{"formula": "a-Hf₀.₆Ge₀.₃₆Al₀.₀₄O₁.₉₈", "xc": "ML-r2SCAN", "remark": "a learned potential made the glass", "energy of formation [eV atom⁻¹]": -2.7}
{"formula": "a-Te₀.₈₅Se₀.₁₅", "xc": "ML-r2SCAN+D3", "remark": "a learned potential made the glass", "energy of formation [eV atom⁻¹]": 0.1}
{"formula": "amorphous silicon aluminum yttrium oxynitride (Al/(Si+Al+Y) = 0.22, Y/(Si+Al+Y) = 0.19, N/(N+O) = 0.27)", "xc": "ML-r2SCAN", "remark": "a learned potential made the glass", "energy of formation [eV atom⁻¹]": -2.6}
{"formula": "a-La₀.₅₄Al₀.₃₇Si₀.₀₉O₁.₅₄", "xc": "ML-r2SCAN", "remark": "a learned potential made the glass", "energy of formation [eV atom⁻¹]": -3.4}
{"formula": "a-S₀.₈₁As₀.₁₉", "xc": "ML-r2SCAN+D3", "remark": "a learned potential made the glass", "energy of formation [eV atom⁻¹]": 0.0}
{"formula": "amorphous silicon tantalum strontium oxynitride (Ta/(Si+Ta+Sr) = 0.29, Sr/(Si+Ta+Sr) = 0.09, N/(N+O) = 0.3)", "xc": "ML-r2SCAN", "remark": "a learned potential made the glass", "energy of formation [eV atom⁻¹]": -2.3}
{"formula": "amorphous Al30As15Te55", "xc": "ML-r2SCAN+D3", "remark": "a learned potential made the glass", "energy of formation [eV atom⁻¹]": -0.3}
{"formula": "a-Te₀.₅₄Ge₀.₂₅Sb₀.₁₅S₀.₀₆", "xc": "ML-r2SCAN+D3", "remark": "a learned potential made the glass", "energy of formation [eV atom⁻¹]": 0.0}
{"formula": "a-Se₀.₅₉Ge₀.₂₆Te₀.₁₅", "xc": "ML-r2SCAN+D3", "remark": "a learned potential made the glass", "energy of formation [eV atom⁻¹]": -0.1}
{"formula": "amorphous La46Si43Ti11 oxynitride with 32% N", "xc": "ML-r2SCAN", "remark": "a learned potential made the glass", "energy of formation [eV atom⁻¹]": -2.7}
{"formula": "amorphous As58Sr23Ta19 oxynitride with 33% N", "xc": "ML-r2SCAN", "remark": "a learned potential made the glass", "energy of formation [eV atom⁻¹]": -1.9}
{"formula": "amorphous aluminum silicon oxynitride (Si/(Al+Si) = 0.49, N/(N+O) = 0.4)", "xc": "ML-r2SCAN", "remark": "a learned potential made the glass", "energy of formation [eV atom⁻¹]": -2.2}
{"formula": "amorphous silicon strontium oxynitride (Sr/(Si+Sr) = 0.19, N/(N+O) = 0.35)", "xc": "ML-r2SCAN", "remark": "a learned potential made the glass", "energy of formation [eV atom⁻¹]": -2.3}
{"formula": "a-Si₀.₆₉Sc₀.₃₁O₁.₈₄", "xc": "ML-r2SCAN", "remark": "a learned potential made the glass", "energy of formation [eV atom⁻¹]": -3.1}
{"formula": "amorphous As19Ga27Sb54", "xc": "ML-r2SCAN+D3", "remark": "a learned potential made the glass", "energy of formation [eV atom⁻¹]": -0.2}
{"formula": "amorphous silicon strontium oxynitride (Sr/(Si+Sr) = 0.14, N/(N+O) = 0.35)", "xc": "ML-r2SCAN", "remark": "a learned potential made the glass", "energy of formation [eV atom⁻¹]": -2.2}
{"formula": "a-Te₀.₅₆Se₀.₂₇Si₀.₁₁Sb₀.₀₆", "xc": "ML-r2SCAN+D3", "remark": "a learned potential made the glass", "energy of formation [eV atom⁻¹]": 0.0}
{"formula": "a-Ta₀.₄₇Si₀.₂₈La₀.₂₅O₂.₁₁", "xc": "ML-r2SCAN", "remark": "a learned potential made the glass", "energy of formation [eV atom⁻¹]": -3.2}
{"formula": "amorphous Ge40Ga60", "xc": "ML-r2SCAN+D3", "remark": "a learned potential made the glass", "energy of formation [eV atom⁻¹]": -0.4}
{"formula": "a-Se₀.₈₅Si₀.₀₉Ga₀.₀₆", "xc": "ML-r2SCAN+D3", "remark": "a learned potential made the glass", "energy of formation [eV atom⁻¹]": -0.1}
{"formula": "amorphous Si73Rh23Y4 oxide", "xc": "ML-r2SCAN", "remark": "a learned potential made the glass", "energy of formation [eV atom⁻¹]": -2.7}
{"formula": "a-Se₀.₆Ga₀.₂₅Te₀.₁₅", "xc": "ML-r2SCAN+D3", "remark": "a learned potential made the glass", "energy of formation [eV atom⁻¹]": -0.3}
{"formula": "a-Ge₀.₅₆Mg₀.₄₄O₁.₅₆", "xc": "ML-r2SCAN", "remark": "a learned potential made the glass", "energy of formation [eV atom⁻¹]": -2.4}
{"formula": "a-Sr₀.₄₄Si₀.₄Al₀.₁₆O₁.₄₈", "xc": "ML-r2SCAN", "remark": "a learned potential made the glass", "energy of formation [eV atom⁻¹]": -3.2}
{"formula": "amorphous As41Ga11Se48", "xc": "ML-r2SCAN+D3", "remark": "a learned potential made the glass", "energy of formation [eV atom⁻¹]": -0.1}
{"formula": "a-Sb₀.₆₅F₀.₃₅", "xc": "ML-r2SCAN+D3", "remark": "a learned potential made the glass", "energy of formation [eV atom⁻¹]": -0.6}
{"formula": "amorphous Sb48Al27Sr25 oxynitride with 13% N", "xc": "ML-r2SCAN", "remark": "a learned potential made the glass", "energy of formation [eV atom⁻¹]": -2.3}
{"formula": "a-Te₀.₅₄Se₀.₂₈Mg₀.₁₈", "xc": "ML-r2SCAN+D3", "remark": "a learned potential made the glass", "energy of formation [eV atom⁻¹]": -0.3}
{"formula": "amorphous As66Sr34 oxide", "xc": "ML-r2SCAN", "remark": "a learned potential made the glass", "energy of formation [eV atom⁻¹]": -2.3}
{"formula": "a-Se₀.₅₅Ge₀.₂₅As₀.₂", "xc": "ML-r2SCAN+D3", "remark": "a learned potential made the glass", "energy of formation [eV atom⁻¹]": -0.1}
{"formula": "amorphous Si53La31Ta16 oxynitride with 34% N", "xc": "ML-r2SCAN", "remark": "a learned potential made the glass", "energy of formation [eV atom⁻¹]": -2.5}
{"formula": "amorphous yttrium silicon strontium oxynitride (Si/(Y+Si+Sr) = 0.37, Sr/(Y+Si+Sr) = 0.19, N/(N+O) = 0.37)", "xc": "ML-r2SCAN", "remark": "a learned potential made the glass", "energy of formation [eV atom⁻¹]": -2.7}